Approximate values from a learned model for known or invented materials:

Ag(111) on KMgF3(110) (cubic perovskite structure)
functional: ML-r²SCAN+rVV10
remark: this method failed a lab check
work of separation W_sep: 0.44 J/m2

CuPd (110)/LiCl (001)
functional: ML-r²SCAN+rVV10
remark: this method failed a lab check
work of separation W_sep: 0.55 J/m2